# Estimates from a network trained on simulations for known or invented materials

crystal & space group & theory & C13 [GPa] \\
\hline
LiYP4O12 & C2/c & ML-r2SCAN meta-GGA & 35 \\
RhCoY2C & P4/mmm, tetragonal & ML-r2SCAN meta-GGA & 54 \\
La6NiS5 & C2/m & ML-r2SCAN+rVV10 & 54 \\
Nb4AgPt5 & P4/mmm & ML-r2SCAN meta-GGA & 160 \\
Ga2Ag2Y & I4/mmm, tetragonal & ML-r2SCAN meta-GGA & 80 \\
BiRh3O2(SO3)2I & Pmmn & ML-r2SCAN+rVV10 & 61 \\
Sn5PtSc & P4/mmm, tetragonal & ML-r2SCAN meta-GGA & 63 \\
Ga11O16 & Pnma & ML-r2SCAN+rVV10 & 115 \\
In6HfPd & R-3m, rhombohedral & ML-r2SCAN meta-GGA & 50 \\
Ga4Mg3CaSi4 & R-3m, rhombohedral & ML-r2SCAN meta-GGA & 30 \\
GaFeTi6 & P4/mmm, tetragonal & ML-r2SCAN meta-GGA & 85 \\
FeNO3 & R-3c & ML-r2SCAN meta-GGA & 82 \\
Mg8In7SnIr8 & P2/m & ML-r2SCAN meta-GGA & 70 \\
BiLu2O2 & I4/mmm, tetragonal & ML-r2SCAN meta-GGA & 37 \\
Mo3ScTa2 & P4/mmm, tetragonal & ML-r2SCAN meta-GGA & 133 \\
Pt4Y2PSi3 & P-4m2, tetragonal & ML-r2SCAN meta-GGA & 148 \\